Estimated by a model fitted to DFT

baddeleyite-type HfO2, vanadium interstitial defect next to an O interstitial by surrogate HSE06 hybrid DFT (remark: shallow levels aren't counted) -> (−2/−1) defect level above the top of the valence band 4.57 eV
α-Al2O3, nearest-neighbor pair of tantalum replacing an aluminum atom and substitutional indium on the aluminum sublattice by ML-predicted HSE06 (remark: shallow levels aren't counted) -> E(-1/-2) − E_VBM 7.32 eV
Hf0.5Zr0.5O2 in hafnia's polar orthorhombic form, with Hf and Zr in alternate (001) planes, nearest-neighbor pair of W in place of one Hf atom and an I_O substitution by estimated HSE06 (remark: shallow levels aren't counted) -> location of ε(-3/-5) above the valence band edge 5.32 eV
3C-SiC, interstitial Fe next to interstitial Li by ML-predicted HSE06 (remark: shallow levels aren't counted) -> +2/+1 thermodynamic level (from VBM) 1.41 eV